Surrogate-model predictions for real and hypothetical materials (not first-principles results).

| Compound | Space group | Method | Remark | Result |
|---|---|---|---|---|
| amorphous Se-Te-Ti (15 at.% Te and 6 at.% Ti, balance Se) | - | ML-r²SCAN+rVV10 | a learned potential made the glass | mass density 4.5 g cm⁻³ |
| IrInSc5N6(11-20) surface | P63mc, #186 | ML-RPBE | - | E_ads(H) from RPBE -0.9 eV |